Estimates, from a fitted model

Columns: ML-estimated highest Raman-active frequency [cm⁻¹]; ML-estimated melting temperature T_m [K]; ML-estimated bulk modulus [GPa]; ML-estimated room-temperature thermal conductivity [W/(m K)]
Ba₂NiSeO₆ 787 1600 92 2.48
RbAsS₂ 397 700 14.4 1.19
Eu2AsO4 658 1600 88 2.50
TlI3 153 490 10.3 0.444
AsCaFeO 501 1500 77 3.85
Er₀.₈₅Gd₀.₁₅ClO 541 1700 78 2.41
LaHO₂ 2568 1500 78 4.01
AlGa₇O₁₂ 786 1900 186 7.6
NiIn₂O₄ 657 2000 178 7.1
HoRu₂Al₂ 390 1900 132 25.4
Ni1.6Mg0.4LuNbO6 799 1900 173 2.54
Sc₃Cd₃PCl₁₂ 393 820 27.5 1.07
Pt₀.₅Ge₀.₅O₂ 821 1400 248 21.3
BaNi(SO4)2 1244 1300 56 3.32
LiSOP 957 680 24.7 3.40
InO₂Rb 493 1700 97 4.19